Surrogate-model predictions for real and hypothetical materials (not first-principles results):

[ML-DFT (r2SCAN)] Pt5WTi6 in Immm, No. 71: visible transmittance T_vis at a film thickness of 10 nm = 17.3 %
[ML-DFT (r2SCAN)] V5InRu4 in P1: crystal density = 9.2 g cm⁻³